These calculated values have been blurred a little, so none is exact.

Note that the approximate HSE06 transition level above valence band (+4/+2) for C_O-Ba_Hf in monoclinic hafnia (remark: the host may rearrange around Ba_Hf–C_O(+4); Ba_Hf–C_O(+4) may not be converged) is about 2.59 eV.
With exchange and correlation described by approximate r²SCAN, the transition level above valence band (+3/+2) for V_N-C_B in zinc-blende boron nitride (remark: C_B–v_N can rearrange into a lower defect; at or just beyond a band edge in HSE06) is -0.70 eV.
The entry for Fe_Ga-B_Ga in wurtzite gallium(III) nitride (P6₃mc) records the approximate HSE06 binding energy (positive if they attract) (Fermi level at mid-gap) as about -0.23 eV.
Question: For WSi2N4 on Mo0.75W0.25Te2, what is the electron barrier from the lower sheet into the upper in approximate r2SCAN+rVV10 with HSE06 band edges? Answer: 0.76 eV.
Checked the approximate HSE06 binding energy (positive if they attract) (C_S(-1) + Mo_W(0) → C_S–Mo_W(-1)) for Mo_W-C_S in 2H-tungsten disulphide and got about -0.41 eV.
Our approximate HSE06 estimate of the transition level above valence band (+1/0) for Pt on Si's site in diamond cubic Si (Fd-3m) is 0.53 eV.
The approximate PBE0 number for the transition level above valence band (+3/+2) of Cuᵢ-Si_Hf in baddeleyite-type hafnia is about 1.24 eV.
Evaluating the shift of the electron barrier for P for Si in plane 1 (site 5, with 1 Ti and 4 Si as neighbours) at a contact of amorphous Ti0.50Si0.50 on Si, wide sample 6 with approximate r2SCAN (VASP, unrelaxed, cells: 2) gives about -0.06 eV.
Estimated electron barrier from the lower sheet into the upper for arsenene on In2Se3-oct (approximate r2SCAN+rVV10 with HSE06 band edges): about 1.65 eV.
Approximate r²SCAN puts the binding energy (positive if they attract) (Be_In(-1) + Cd_In(-1) → Be_In–Cd_In(-2)) for Cd_In-Be_In in ZB indium(III) phosphide at about -0.1 eV.
Q: What is the approximate HSE06 metastable transition level below conduction band (0/-1) for Nb_Zr-Ge_Zr in monoclinic zirconium dioxide (P2₁/c)? A: 1.72 eV.
The approximate r2SCAN+rVV10 with HSE06 band edges functional places the conduction offset (film less substrate) for a tetragonal GeO₂(100)/tetragonal ZrO₂(100) junction at about -1.69 eV.
In this work, the transition level above valence band (+1/0) for Si_Al-N_O in theta-aluminum oxide at the approximate r²SCAN level is 1.34 eV.
